Output of a DFT surrogate for real and hypothetical materials (not calculations)

At the ML-r²SCAN level, Ni2Ge on 4H-SiC(000-1) shows an interface energy of 1.42 J/m². According to ML-r²SCAN, the Ti₃Pd₅/Si(110) contact has an interface energy of -0.09 J/m². According to ML-r²SCAN, the Hf₂Ga/AlSb(001) contact has an interface energy of 0.61 J/m². At the ML-r²SCAN level, YB12 on Si(111), with segregated Pt shows an interface energy of 0.70 J/m². According to ML-r²SCAN, the VH₂/GaN(101̄0) contact has an interface energy of 1.62 J/m². According to ML-r²SCAN, the VGe₂/In₂AsP(001) contact has an interface energy of 1.05 J/m². According to ML-r²SCAN, Ca5Ge3 on ZnS(001) has an interface energy of -1.40 J/m². At the ML-r²SCAN level, the TaC/Ge(111) contact shows an interface energy of 1.30 J/m².